Estimates for ideal, clean interfaces

compound & method & remark & result \\
\hline
Fm3̄m potassium oxide (111)/I4/mmm calcium peroxide (001) stack & estimated r²SCAN+rVV10 & - & work of separation per unit area 0.4 J/m² \\
P42/mnm TaO2(101) on Cmcm CaAg(001) & estimated r²SCAN+rVV10 & - & work of separation per unit area 1.4 J/m² \\
P-3m1 Ag2BaS2(10-11) on Pa-3 RuSe2(100) & estimated r²SCAN+rVV10 & - & work of separation per unit area 0.6 J/m² \\
P6₃/mmc Ti₂GaN (0001)/P3̄m1 discandium carbide (0001) stack & estimated r²SCAN+rVV10 & - & work of separation per unit area 3.4 J/m² \\
Pnma Cr₃C (010)/Pm3̄m SrHg (110) stack & estimated r²SCAN+rVV10 & - & work of separation per unit area 2.6 J/m² \\
Pca2₁ zirconia (210)/Pmc2₁ ScAlN₂ (100) [wurtzite (11-20)] stack & estimated r²SCAN+rVV10 & - & work of separation per unit area 2.1 J/m² \\
P6/mmm LaGa₂ (0001)/I4/mmm bismuth oxyselenide (103) stack & estimated r²SCAN+rVV10 & this method failed a lab check: work of separation & work of separation per unit area 2.7 J/m² \\
dinickel boride (112) (CuAl2 type)–magnesium (0001) interface & estimated r²SCAN+rVV10 & this method has passed no lab check, and failed one on pairs that react & interface separation energy 3 J/m² \\
Pm3̄m VIr₃ (100)/Ibam silicon disulfide (010) stack & estimated r²SCAN+rVV10 & this method failed a lab check: work of separation & work of separation per unit area 2.8 J/m² \\
niobium carbide (110) (rock salt type)–cobalt (0001) interface & estimated r²SCAN+rVV10 & this method has passed no lab check, and failed one on pairs that react & interface separation energy 4.3 J/m² \\
P2₁/m Ir₄Si₅ (001)/I4/mcm dicobalt boride (110) stack & estimated r²SCAN+rVV10 & - & work of separation per unit area 4.9 J/m² \\
Fdd2 PdF4(010) on P-3m1 Hf2N2S(01-11) & estimated r²SCAN+rVV10 & - & work of separation per unit area 2.1 J/m² \\
P4/mmm CuAu (110)/P6̄m2 molybdenum monocarbide (112̄0) stack & estimated r²SCAN+rVV10 & - & work of separation per unit area 3 J/m² \\
K(110) on C-ended WC(0001) (tungsten carbide structure) & estimated r²SCAN+rVV10 & this method has passed no lab check, and failed one on pairs that react & interface separation energy 1.6 J/m² \\
hafnium oxide (111) (baddeleyite structure)–aluminum (111) interface & estimated r²SCAN+rVV10 & this method failed a lab check: a work of adhesion's change between two substrates & interface separation energy 1.2 J/m² \\
P4/mmm platinum manganese (001)/Fm3̄m Co₂MnAl (100) stack & estimated r²SCAN+rVV10 & - & work of separation per unit area 5.1 J/m² \\
P6/mmm niobium diboride (101̄1)/Pm3̄m Ti₃InN (100) stack & estimated r²SCAN+rVV10 & - & work of separation per unit area 3.7 J/m² \\
Im3̄m potassium (110)/Fm3̄m rhodium (100) stack & estimated r²SCAN+rVV10 & - & work of separation per unit area 1.3 J/m² \\
Pm3̄n V₃Ge (100)/P4₁2₁2 Ti₅Si₄ (001) stack & estimated r²SCAN+rVV10 & - & work of separation per unit area 5 J/m² \\
potassium chloride (001) (rock salt type)–calcium (111) interface & estimated r²SCAN+rVV10 & this method failed a lab check: a work of adhesion's change between two substrates & interface separation energy 0.2 J/m² \\
lead tungstate (101) (scheelite type)–zirconium (0001) interface & estimated r²SCAN+rVV10 & this method failed a lab check: a work of adhesion's change between two substrates & interface separation energy 2 J/m² \\
Pm3̄m trinickel silicide (100)/I4/mmm titanium trialuminide (112) stack & estimated r²SCAN+rVV10 & - & work of separation per unit area 4.7 J/m² \\
Im3̄m iron (111)/Fm3̄m sodium bromide (100) stack & estimated r²SCAN+rVV10 & this method failed a lab check: work of separation & work of separation per unit area 0.5 J/m² \\
Pm3̄m nickel monoaluminide (110)/C2/m SrBi₂O₄ (100) stack & estimated r²SCAN+rVV10 & this method failed a lab check: work of separation & work of separation per unit area 0.5 J/m² \\
P42/n Hf3Ge(100) on Pnma Ba3GeO(010) & estimated r²SCAN+rVV10 & this method failed a lab check: work of separation & work of separation per unit area 1.5 J/m² \\
Pm3̄m nickel monoaluminide (110)/Pbam Bi₂Al₄O₉ (010) stack & estimated r²SCAN+rVV10 & this method failed a lab check: work of separation & work of separation per unit area 0.8 J/m² \\
P3̄m1 platinum ditelluride (0001)/I4̄2d cadmium tin phosphide (110) stack & estimated r²SCAN+rVV10 & this method failed a lab check: work of separation & work of separation per unit area 0.4 J/m² \\
P6₃/mmc potassium phosphide (0001)/P4₁2₁2 silica (101) stack & estimated r²SCAN+rVV10 & - & work of separation per unit area 2 J/m² \\
Pm3̄m Ca₃BiN (100)/F4̄3m boron arsenide (100) stack & estimated r²SCAN+rVV10 & - & work of separation per unit area 2.1 J/m² \\
P4/mbm yttrium tetraboride (100)/R3̄m Pt₂Te₃ (0001) stack & estimated r²SCAN+rVV10 & - & work of separation per unit area 1.4 J/m² \\
Fm-3m Co2FeAl(100) on P42/mnm IrO2(110) & estimated r²SCAN+rVV10 & - & work of separation per unit area 3.5 J/m² \\
Ce(111) on Ti5Si3(10−10) (Mn5Si3 structure) & estimated r²SCAN+rVV10 & this method has passed no lab check, and failed one on pairs that react & interface separation energy 2.8 J/m² \\